Machine-learning estimates, not calculations

With ML-HSE06, we obtain for P diffusing interstitially in monoclinic hafnium oxide [P21/c, no. 14] (q=+1) a migration barrier of 2.31 eV.

Calculations on In diffusing interstitially in 4H-silicon carbide [P63mc, no. 186] (q=-1) with ML-r2SCAN yield a migration barrier of 2.19 eV.